In place of calculations or measurements, all entries below give a machine-learned model's estimate of what the named method would yield. Some random noise has been added.

Checked the ML-predicted r2SCAN+rVV10 impurity-modified work of separation for the Rh(001)/Ga2O3(11-20) (corundum structure) interface after the addition of H at an areal density of 3.9 nm^-2 (remark: this method failed a lab check: a work of adhesion's change between two substrates) and got 1.7 J/m2.
According to ML-predicted r2SCAN, the segregation energy (negative when the best interface site is more stable than a site inside the semiconductor) for Be on the Si sublattice where Y3Ge5 meets Si(111) (remark: an idealized interface) equals about -1.51 eV.
The ML-predicted HSE06 result for the defect-defect binding energy of Ge (Fd-3m) with Nb on the Ge sublattice sitting right next to one Li atom in place of a host Ge atom (remark: all defects neutral) is 2.2 eV.
As for Ir(001) deposited over 1/4 ML of C on Pd2Si(0001) (Fe2P structure) (remark: this method has passed no lab check, and failed one on pairs that react), the relaxed separation energy per unit area with ML-predicted r2SCAN+rVV10 comes out at 3.35 J/m2.
The neutral-interstitial binding energy obtained with ML-predicted HSE06 for the Cl interstitial added to a dopant-vacancy complex of composition B3V in Si is about 5.3 eV.
The pair binding energy for Mn substituting for Ge adjacent to a single Nb atom replacing Ge in SiGe, ordered as zinc blende (the real alloy is random) (remark: all defects neutral), according to ML-predicted HSE06, is about 1.5 eV.
Q: What is the ML-predicted r2SCAN interface segregation energy (referenced to the dopant inside the semiconductor, negative if the best interface site attracts it) for the Ba/SiGe(110) heterointerface hosting one Au atom in an interstitial position (remark: an idealized interface)? A: -3.67 eV.
With exchange and correlation described by ML-predicted HSE06, the complex binding energy (sum of the two neutral formation energies minus that of the neutral pair) for the first-neighbour pair formed by substitutional Au on the Si site and a substitutional Co atom in Si (Fd-3m) is 0.4 eV.
System: Se at a site normally held by Ge directly beside Zn on the Ge sublattice in germanium; functional: ML-predicted HSE06; pair binding energy (energy of the isolated neutral defects minus that of the neutral pair): 1.58 eV.
For a system consisting of substitutional Sb on the Si site at the plane of contact between HfGa3 and Si(110) (remark: an idealized interface), the ML-predicted r2SCAN energy of segregation (dopant at the optimal interface site minus dopant in the semiconductor) is -1.00 eV.
